Estimates, from a fitted model

For each compound: ML-estimated lattice constant c [nm]; ML-estimated bulk modulus B [GPa]; ML-estimated hardness [GPa]; ML-estimated elastic modulus [GPa]
rhombohedral ordered SnTe$_{0.75}$Se$_{0.25}$ (No. 160): 1.507 39 0.77 52
tetragonal EuPt$_2$In$_2$ (No. 139): 0.858 90 3.6 83
CaCr6S8 (R-3): 1.370 77 4.8 96
LaNiGa5 (P4/mmm): 0.759 90 4.0 122
rhombohedral RbV$_3$Sn$_2$O$_{12}$ (No. 148): 1.073 52 5.3 80
tetragonal In$_{0.81}$Sn$_{0.19}$ (No. 139): 0.669 42 0.32 17.2
BiNiRu (P-62m): 0.4892 150 4.0 126
tetragonal Eu$_2$Y$_5$In$_9$ (No. 129): 0.784 57 2.3 72